# Machine-learning estimates

Mn2BaSiS4 [C2221]
functional: ML-r2SCANh
estimated E_gap: 2.22 eV

Ga2GeO4 [Ama2]
functional: ML-r2SCAN
estimated E_gap: 3.81 eV

GaRhCoTi [P63mc]
functional: ML-r2SCAN
estimated E_gap: 0.00 eV

ZnNb2Si [P4/mmm]
functional: ML-r2SCAN
estimated E_gap: 0.00 eV